Approximate values from a learned model for possibly hypothetical materials (not calculations).

Task: estimate the ML model of a dielectric-dependent hybrid+SOC result for NaNbO3/K0.5Ag0.5NbO3 on KNbO3(001) (remark: this method failed a lab check).
Answer: barrier height for electrons going from NaNbO3 to K0.5Ag0.5NbO3 -0.2 eV

Q: What does ML-r2SCAN+rVV10 with HSE06 band edges give for Pnnm OsP2(101) on R-3m Al4C3(0001)?
A: The barrier height for holes going from OsP2 to Al4C3 is 0.7 eV.

Task: estimate the ML-r2SCAN result for the (131) surface plane of NdZnAs3 in Cmmm, No. 65.
Answer: E_vac − E_F 4.2 eV

Task: estimate the ML-r2SCAN result for the (10-10) surface plane of AlRhGe in P6_3/mmc, No. 194.
Answer: E_vac − E_F 4.5 eV

Task: estimate the ML-r2SCAN result for amorphous Sb40Ga36Zn24 oxide (remark: a learned potential made the glass).
Answer: static relative permittivity 13

Task: estimate the ML-r2SCAN result for ordered Sn0.25Si0.75O2 in Immm, No. 71.
Answer: G 173 GPa

Q: What does ML-r2SCAN give for a single aluminum impurity atom in wolfram (W) in Im-3m, No. 229?
A: The solution energy referenced to the solute's elemental chemical potential is 0.0 eV.

Q: What does ML-r2SCAN+rVV10 with HSE06 band edges give for P63/mmc Sc2O2S(0001) on R-3m Ca2Pt3O8(0001)?
A: The barrier height for holes going from Sc2O2S to Ca2Pt3O8 is -0.7 eV.